ML estimates

With ML-DFT-r2SCAN, we obtain for Pd5Au (Cmmm) a formation energy of -0.04 eV per atom. Calculations on Rh(001) on top of Si-terminated La<sub>2</sub>SiO<sub>5</sub>(010) (X1 oxyorthosilicate structure) with ML-r2SCAN+rVV10 with HSE06 band edges yield an electron barrier of 2.71 eV. Calculations on monoclinic Pd<sub>5</sub>Au<sub>2</sub> (C2/c) with ML-DFT-r2SCAN yield a bulk modulus of 172 GPa. Calculations on monoclinic Ra<sub>6</sub>CaSc<sub>4</sub>Al<sub>2</sub>S<sub>16</sub> (Cm) with ML-r2SCAN+rVV10 (remark: without LO-TO splitting) yield a highest zone-center phonon frequency of 488 cm⁻¹. With ML-DFT-r2SCAN, we obtain for NaSrLa2Ga8Co8 (P4mm) a predicted band gap of 0.00 eV. With ML-DFT-r2SCAN, we obtain for orthorhombic Rb<sub>5</sub>(BO<sub>3</sub>)<sub>3</sub>(CN) (C222<sub>1</sub>) (remark: without LO-TO splitting) a highest zone-center phonon frequency of 1935 cm⁻¹. Calculations on tetragonal Er<sub>2</sub>RuIn (P4/mmm) with ML-DFT-r2SCAN yield a plasma frequency of 4.61 eV. With ML-r2SCAN+rVV10, we obtain for the (100) facet of orthorhombic TeO<sub>3</sub> (tellurium trioxide) (Pnma) an ionization potential of 8.30 eV. With ML-r2SCAN+rVV10, we obtain for B<sub>0.71</sub>O<sub>0.29</sub> glass (ρ = 1.923 g/cm³) (remark: a learned potential made the glass) a Young's modulus of 140 GPa. Calculations on hexagonal URe<sub>2</sub>(10-10) with ML-DFT-r2SCAN yield an adsorption energy of H by r2SCAN of -0.91 eV. With ML-r2SCAN+rVV10, we obtain for SiO<sub>2</sub>(101) (P4<sub>1</sub>2<sub>1</sub>2) grown on K<sub>2</sub>S<sub>3</sub>(110) (remark: this method failed a lab check) a work of separation of 1.15 J/m². Calculations on Cu interstitial migration in tetragonal Cu<sub>2</sub>MgSrSe<sub>4</sub> (I-42m) (ion charge: 1, path: the easiest) with ML-r2SCAN on a learned potential's paths yield a migration barrier of 0.19 eV. Calculations on Ni2PtF8 (C2/m) with ML-r2SCAN+U yield a formation energy of -1.89 eV per atom. Calculations on Mg3Rh3In (I4mm) with ML-DFT-r2SCAN yield a bulk modulus of 109 GPa. Calculations on the (10-110) surface of FeAgZn2 (R-3m) with ML-DFT-r2SCAN yield a surface energy of 1.24 J/m². Calculations on orthorhombic Na<sub>4</sub>AgBr<sub>5</sub> (Immm) with ML-DFT-r2SCAN yield a hole mass of 1.45 m_e. With ML-r2SCAN+rVV10, we obtain for triclinic C<sub>16</sub>H<sub>18</sub>N<sub>2</sub>O (P-1) a hole mass of 9.0 m_e. With ML-r2SCAN+rVV10 with HSE06 band edges, we obtain for Co(0001) on top of PbWO<sub>4</sub>(001) (scheelite structure) an electron barrier of 1.53 eV. Calculations on DyFeO<sub>3</sub> orthoferrite(012) (from the bulk band edges) with ML-r2SCAN+U (remark: 4f levels left out) yield an ionization potential of 6.29 eV. With ML-DFT-r2SCAN, we obtain for amorphous SiO<sub>2</sub>/HfO<sub>2</sub> with a mixed-oxide dipole layer (75% Sr, 25% Tl) (remark: a learned potential made the glass; this method failed a lab check; the HfO2 is largely crystalline) a threshold shift of -1.190 V. Calculations on interstitial N in TlZr3N5 (Cmcm) with ML-DFT-HSE06 (remark: further charges may be stable) yield a transition level above valence band (+1/0) of 0.99 eV. Calculations on a dilute Si solute in cubic Mn (manganese) (P4<sub>1</sub>32) with ML-DFT-r2SCAN yield a heat of solution from its element of -0.84 eV. With ML-r2SCAN+rVV10, we obtain for tetragonal Ca<sub>3</sub>Co<sub>20</sub>Ni<sub>2</sub>Sn<sub>4</sub> (P-42m) a predicted band gap of 0.00 eV. Calculations on β-Al0.5In0.25Ga1.25O3/β-Al1.5In0.25Ga0.25O3 on β-Al0.5In0.25Ga1.25O3(−201) with an ML model of a dielectric-dependent hybrid + spin-orbit coupling (remark: this method failed a lab check) yield an electron barrier from the first layer into the second of 0.70 eV.